Estimates only: a machine-learned model predicted what each named method would give, and no value below is a calculation or measurement. Some random noise has been added.

For the pair binding energy (energy of the isolated neutral defects minus that of the neutral pair) of Ag at a site normally held by Si in the first coordination shell of the O_i defect in Si, ML-predicted HSE06 yields 0.5 eV.
Within the ML-predicted HSE06 approximation, the binding energy of the added interstitial for one Pt atom in an interstitial position bound to a vacancy decorated with two Ge on adjacent substitutional sites in Si (remark: all defects neutral) takes the value 4.4 eV.
[ML-predicted HSE06] The capture energy (drop in energy on adding one neutral interstitial to the neutral cluster) for a single Cu interstitial held at a monovacancy with one Zn substituted in its first shell in Si (Fd-3m) is 3.0 eV.
Next is Nb occupying one Ge site adjacent to one Zr atom in place of a host Ge atom in germanium (remark: all defects neutral), where ML-predicted HSE06 puts the pair binding energy at 1.85 eV.
For reference, the ML-predicted HSE06 defect-defect binding energy for an extra Li atom between lattice sites as a nearest neighbour of one Na atom in an interstitial position in Si (Fd-3m) (remark: all defects neutral) is 0.8 eV.
Applied to Si containing an extra Ni atom between lattice sites attached to a vacancy whose nearest neighbours include four In (remark: all defects neutral), ML-predicted HSE06 gives the interstitial trapping energy as 1.3 eV.
This section concerns an extra Cl atom between lattice sites as a nearest neighbour of Sn on the Si sublattice in Si (Fd-3m), whose binding energy (cost of moving the two defects far apart, all species neutral) in ML-predicted HSE06 is -0.5 eV.
Within the ML-predicted HSE06 approximation, the neutral complex binding energy for silicon containing a substitutional Fe atom and Nb on the Si sublattice as nearest neighbours takes the value about 2.41 eV.
The ML-predicted HSE06 data give the binding energy for the first-neighbour pair formed by O substituting for Si and Mn at a site normally held by Si in SiGe, ordered as zinc blende (the real alloy is random) (remark: all defects neutral) as 1.5 eV.
Density functional theory with ML-predicted HSE06 puts the defect binding energy (pair and separate parts all uncharged, positive means bound) for an interstitial Ru atom directly beside one Cr atom in place of a host Ge atom in germanium at about 2.1 eV.
ML-predicted HSE06 puts the stepwise interstitial binding energy for silicon containing the W_i defect attached to a vacancy whose nearest neighbours include three Sn (remark: all defects neutral) at 2.4 eV.
ML-predicted HSE06 predicts the pair binding energy (neutral charge states, negative if unbound) for one P atom in place of a host Si atom and Co at an interstitial site in adjacent positions in the Si lattice to be 0.6 eV.
For a vacancy whose nearest neighbours include four S in Ge with one Cu atom in an interstitial position attached, the ML-predicted HSE06 trap binding energy (last interstitial only, all species neutral, positive if trapped) is about 1.4 eV.
Checked the ML-predicted HSE06 pairwise binding energy for the 1NN complex of the Be_Si substitutional defect with Cu on the Si sublattice in SiGe (F-43m) (remark: all defects neutral) and got 0.5 eV.
The ML-predicted HSE06 complex binding energy (sum of the two neutral formation energies minus that of the neutral pair) for an interstitial Zr atom and substitutional Co on the Ge site in adjacent positions in the SiGe, ordered as zinc blende (the real alloy is random) lattice is about 2.40 eV.
The defect-pair binding energy (all species neutral, positive for attraction) obtained with ML-predicted HSE06 for the nearest-neighbour configuration of a single Zr interstitial and Pt at an interstitial site in SiGe is 1.0 eV.
